Estimates for ideal, clean interfaces

| Crystal | Method | Remark | Interfacial work of separation [J/m^2] |
|---|---|---|---|
| BiOCl(001) (matlockite structure) with an AgMg(110) overlayer | ML-predicted r²SCAN+rVV10 | this method failed a lab check: a work of adhesion's change between two substrates | 0.4 |
| GaN(11−20) (wurtzite structure) with a CoAl(110) overlayer | ML-predicted r²SCAN+rVV10 | this method failed its lab check | 2.1 |
| Pm-3m SmRh(100) on P42/ncm AuI(001) | ML-predicted r²SCAN+rVV10 | this method failed a lab check: work of separation | 1.5 |
| Pm-3m HfIr3(100) on Im-3m Mo(100) | ML-predicted r²SCAN+rVV10 | - | 5.8 |
| Im-3m Cs(100) on I4/mmm Ba2ZrO4(001) | ML-predicted r²SCAN+rVV10 | this method failed a lab check: work of separation | 0.2 |
| Ru₂Si(010) covered by Yb₃Si₅(10-11) | ML-predicted r²SCAN+rVV10 | - | 3.4 |
| Na₂O(111) covered by Pt₂B(0001) | ML-predicted r²SCAN+rVV10 | this method failed a lab check: work of separation | 0.8 |
| I41/amd Mo2N(001) on P4/mmm TiAlN2(001) [rock salt (100)] | ML-predicted r²SCAN+rVV10 | - | 4.4 |
| MoB₂(10−14) (rhombohedral MoB₂ structure) with an Al₃Sc(111) overlayer | ML-predicted r²SCAN+rVV10 | this method has passed no lab check, and failed one on pairs that react | 3.1 |
| SiC(110) (zinc blende structure) with a Tl(0001) overlayer | ML-predicted r²SCAN+rVV10 | this method failed its lab check | 1.2 |
| WC(10-10) covered by Nb₅N₆(10-10) | ML-predicted r²SCAN+rVV10 | - | 3.7 |
| Cs₂S(100) covered by IrSi(011) | ML-predicted r²SCAN+rVV10 | this method failed a lab check: work of separation | 0.9 |
| PdHg(110) covered by YH₂(111) | ML-predicted r²SCAN+rVV10 | - | 1.8 |
| Pm-3m MgAg(100) on P213 OsSi(100) | ML-predicted r²SCAN+rVV10 | this method failed a lab check: work of separation | 3.3 |
| TcP₃(100) covered by LuRh₂(111) | ML-predicted r²SCAN+rVV10 | this method failed a lab check: work of separation | 3.5 |
| MgSiN₂(120) covered by Cu(100) | ML-predicted r²SCAN+rVV10 | this method failed a lab check: work of separation | 2.1 |
| CaS(100) covered by PtSn(10-10) | ML-predicted r²SCAN+rVV10 | this method failed a lab check: work of separation | 0.8 |
| Zr₂Ni(101) covered by MgCu₂(111) | ML-predicted r²SCAN+rVV10 | - | 3.4 |
| Ta₃N₅(001) covered by SnNb₂O₆(100) | ML-predicted r²SCAN+rVV10 | - | 1.3 |
| C2/m CoGe(001) on P63/mmc Ti2InN(0001) | ML-predicted r²SCAN+rVV10 | - | 4.4 |
| Pd(111) on V2O5(001) (shcherbinaite structure) | ML-predicted r²SCAN+rVV10 | this method failed a lab check: a work of adhesion's change between two substrates | 0.8 |
| Ga₂Se₃(010) covered by MgAl₂O₄(100) | ML-predicted r²SCAN+rVV10 | - | 1.4 |
| GaSe(0001) [P6₃/mmc] covered by Hf₃Ge₂(110) | ML-predicted r²SCAN+rVV10 | this method failed a lab check: work of separation | 1.2 |
| Pnma ZrGe(001) on P4/mmm PdHg(110) | ML-predicted r²SCAN+rVV10 | - | 2 |
| Tm(0001) covered by RuAl(110) | ML-predicted r²SCAN+rVV10 | - | 3.9 |
| hexagonal NbN(10-10) covered by Cu₂GeTe₃(010) | ML-predicted r²SCAN+rVV10 | - | 0.6 |
| AlInP₂(001) [zincblende (100)] covered by Ni₃Sn₄(001) | ML-predicted r²SCAN+rVV10 | this method failed a lab check: work of separation | 1.2 |
| Bi₂GeO₅(100) covered by Ca(100) | ML-predicted r²SCAN+rVV10 | this method failed a lab check: work of separation | 2.8 |
| ZnTe(111)B covered by VTc(111) | ML-predicted r²SCAN+rVV10 | this method failed a lab check: work of separation | 2.5 |
| P63/mmc WB2(0001) on Cmcm VB(010) | ML-predicted r²SCAN+rVV10 | - | 6.6 |
| Pm-3m FeCo(110) on Fd-3m Mg2GeO4(110) | ML-predicted r²SCAN+rVV10 | this method failed a lab check: work of separation | 1.8 |
| Fm-3m Ca(111) on P42/mnm IrO2(101) | ML-predicted r²SCAN+rVV10 | - | 4.1 |